Estimates for ideal, clean interfaces

When Cmcm CrB(111) on Pmmn Cu3Al(001) is calculated with surrogate r²SCAN+rVV10, the work of separation per unit area is 3.23 J m-2.

When cubic RuS2(100)/δ-UO3(100) is calculated with surrogate r²SCAN+rVV10, the work of separation per unit area is 1.01 J m-2.

We ran surrogate r²SCAN+rVV10 on the Ir(111)/CeO2(110) interface (remark: this method failed a lab check: a work of adhesion's change between two substrates) and found that its interface separation energy is 1.45 J m-2.

When hexagonal FeSn(10-10)/cubic LaPd3(111) is calculated with surrogate r²SCAN+rVV10, the work of separation per unit area is 2.18 J m-2.

We ran surrogate r²SCAN+rVV10 on cubic LaSn3(110)/tetragonal AlInAs2(100) [zincblende (110)] (remark: this method failed a lab check: work of separation) and found that its work of separation per unit area is 1 J m-2.

We ran surrogate r²SCAN+rVV10 on orthorhombic BaSiN2(010)/cubic GaP(110) and found that its work of separation per unit area is 0.51 J m-2.

When I4/mcm TiSb2(101) on Fm-3m CdF2(111) is calculated with surrogate r²SCAN+rVV10 (remark: this method failed a lab check: work of separation), the work of separation per unit area is 1.09 J m-2.

When cubic ZrRu(110)/L12 Ni3Si(100) is calculated with surrogate r²SCAN+rVV10, the work of separation per unit area is 4.66 J m-2.

When olivine-type BeAl2O4(101)/tetragonal LuPO4(110) is calculated with surrogate r²SCAN+rVV10, the work of separation per unit area is 1.52 J m-2.

We ran surrogate r²SCAN+rVV10 on Cd(0001) on Mo2N(101) (anti-anatase structure) (remark: this method has passed no lab check, and failed one on pairs that react) and found that its interface separation energy is 1.77 J m-2.

When Fd-3m Pd13Te3(111) on P63/mmc Mg(10-10) is calculated with surrogate r²SCAN+rVV10, the work of separation per unit area is 3.22 J m-2.

We ran surrogate r²SCAN+rVV10 on B2 TiTc(100)/orthorhombic Pt2Ge3(100) and found that its work of separation per unit area is 4.93 J m-2.

We ran surrogate r²SCAN+rVV10 on I4/mmm NbPd3(112) on P-31m Ta2N(10-10) and found that its work of separation per unit area is 4.43 J m-2.

When Fm-3m Co(110) on Pm-3m MgPd(110) is calculated with surrogate r²SCAN+rVV10, the work of separation per unit area is 2.94 J m-2.

We ran surrogate r²SCAN+rVV10 on orthorhombic CsCuO(110)/trigonal CaI2(0001) and found that its work of separation per unit area is 0.16 J m-2.

We ran surrogate r²SCAN+rVV10 on hexagonal Ta4AlC3(0001)/cubic Cu3Au(100) and found that its work of separation per unit area is 4.49 J m-2.

When tetragonal FePt(001)/monoclinic ZnV2O6(201) is calculated with surrogate r²SCAN+rVV10 (remark: this method failed a lab check: work of separation), the work of separation per unit area is 2.44 J m-2.

When the Rh(111)/AlF3(10−10) interface is calculated with surrogate r²SCAN+rVV10 (remark: this method failed a lab check: a work of adhesion's change between two substrates), the interface separation energy is 0.25 J m-2.

When Fm-3m TbAs(100) on R-3m RbHoO2(10-11) is calculated with surrogate r²SCAN+rVV10 (remark: this method failed a lab check: work of separation), the work of separation per unit area is 0.41 J m-2.

When orthorhombic SrSi6N8(010)/SiO2(001) (P4_32_12) is calculated with surrogate r²SCAN+rVV10, the work of separation per unit area is 2.89 J m-2.

We ran surrogate r²SCAN+rVV10 on tetragonal LaOCl(001)/rhombohedral TlBiS2(0001) and found that its work of separation per unit area is 0.22 J m-2.

We ran surrogate r²SCAN+rVV10 on cubic LaMg2(111)/tetragonal FePt(101) and found that its work of separation per unit area is 3.15 J m-2.

When cubic ScPt3(110)/tetragonal TiSb2(101) is calculated with surrogate r²SCAN+rVV10, the work of separation per unit area is 3.25 J m-2.

We ran surrogate r²SCAN+rVV10 on Pnma CaZrO3(010) on Fm-3m CdF2(110) and found that its work of separation per unit area is 1.6 J m-2.